Surrogate-model predictions

## monoclinic TaS3(10-2)/hexagonal GaN(10-10) interface
ML-r²SCAN+rVV10 results
remark: this method failed a lab check: work of separation
work of separation W_sep: 0.7 J/m²

## cubic Co2MnSi(111)/hcp Lu(0001) interface
ML-r²SCAN+rVV10 results
work of separation W_sep: 4.2 J/m²